Surrogate-model predictions

| Formula | Theory | Remark | Work of separation [J m-2] |
|---|---|---|---|
| film of cubic V₃Sb(100) on hexagonal TiB₂(10-12) | surrogate r2SCAN+rVV10 | - | 3.98 |
| film of bcc Na(111) on hexagonal Re(10-11) | surrogate r2SCAN+rVV10 | - | 1.63 |
| Cr(110) on a Ca-terminated CaZrO₃(010) substrate | surrogate r2SCAN+rVV10 | this method failed a lab check: a work of adhesion's change between two substrates | 1.3 |
| film of tetragonal Ba₂CaWO₆(101) on monoclinic NiPS₃(001) | surrogate r2SCAN+rVV10 | - | 0.61 |
| film of orthorhombic Sr₃GeO(100) on cubic TiNiSn(110) | surrogate r2SCAN+rVV10 | - | 1.48 |
| Fd-3m LaRu2(111) on I-42m V3S(101) | surrogate r2SCAN+rVV10 | - | 3.01 |
| film of α-Pt₂Si(112) on hexagonal PtSn(10-10) | surrogate r2SCAN+rVV10 | - | 2.42 |
| film of hexagonal GaS(0001) on tetragonal Ag₂BaGeS₄(110) | surrogate r2SCAN+rVV10 | - | 0.35 |
| I4/mmm MoSi2(101) on I4/mmm La2O2Te(101) | surrogate r2SCAN+rVV10 | this method failed a lab check: work of separation | 0.74 |
| film of orthorhombic PtSi(011) on rhombohedral Ni₃S₂(10-11) | surrogate r2SCAN+rVV10 | - | 1.59 |
| film of cubic Co₂MnGa(100) on cubic ScSe(100) | surrogate r2SCAN+rVV10 | - | 2.4 |
| Fd-3m LaMg2(110) on Fd-3m HfMo2(110) | surrogate r2SCAN+rVV10 | - | 2.9 |
| film of cubic ZnAl₂O₄(110) on orthorhombic Sb₂Se₃(100) | surrogate r2SCAN+rVV10 | - | 0.65 |
| Y(0001) on a Ta-terminated Ta₂N(0001) substrate | surrogate r2SCAN+rVV10 | this method has passed no lab check, and failed one on pairs that react | 3.6 |
| film of tetragonal CrO₂(110) on orthorhombic Fe₃C(010) | surrogate r2SCAN+rVV10 | - | 2.78 |
| film of WC-type MoP(10-10) on tetragonal Sr₄As₂O(001) | surrogate r2SCAN+rVV10 | this method failed a lab check: work of separation | 1.04 |
| film of trigonal CaI₂(0001) on rhombohedral FeBO₃(0001) | surrogate r2SCAN+rVV10 | - | 0.27 |
| film of hexagonal Cd(10-10) on β-K₂SO₄(001) | surrogate r2SCAN+rVV10 | this method failed a lab check: work of separation | 0.26 |
| film of orthorhombic Cr₃C₂(001) on tetragonal SrTiN₂(001) | surrogate r2SCAN+rVV10 | this method failed a lab check: work of separation | 1.25 |
| film of tetragonal YSi₂(001) on tetragonal Y₂BiO₂(001) | surrogate r2SCAN+rVV10 | - | 2.45 |
| film of pyrochlore Bi₂Ir₂O₇(100) on rock-salt NdTe(100) | surrogate r2SCAN+rVV10 | - | 2.52 |
| film of trigonal SrZn₂P₂(10-11) on tetragonal BiOCl(001) | surrogate r2SCAN+rVV10 | - | 0.48 |
| film of cubic TiNiSn(100) on monoclinic As₂Se₃(010) | surrogate r2SCAN+rVV10 | - | 1.5 |
| film of cubic ZrRh₃(100) on orthorhombic PdS₂(001) | surrogate r2SCAN+rVV10 | this method failed a lab check: work of separation | 2.45 |
| film of cubic LuRh₂(111) on hexagonal Pd₂Ge(10-10) | surrogate r2SCAN+rVV10 | - | 3.47 |
| film of hexagonal Ru(10-11) on cubic HoTl(110) | surrogate r2SCAN+rVV10 | - | 3.73 |
| Fm-3m Cu(110) on P63cm YInO3(10-10) | surrogate r2SCAN+rVV10 | this method failed a lab check: work of separation | 1.49 |
| P-421c Pd4Se(001) on I4/mcm Ta2B(001) | surrogate r2SCAN+rVV10 | - | 4.9 |
| film of fcc Al(111) on fcc Co(100) | surrogate r2SCAN+rVV10 | - | 4.29 |
| film of trigonal TiSe₂(0001) on tetragonal MnIr(110) | surrogate r2SCAN+rVV10 | - | 1.69 |
| film of trigonal PtSe₂(0001) on orthorhombic ScAlO₃(110) | surrogate r2SCAN+rVV10 | this method failed a lab check: work of separation | 0.37 |
| film of orthorhombic IrSi(011) on rhombohedral PdCoO₂(01-15) | surrogate r2SCAN+rVV10 | - | 2.91 |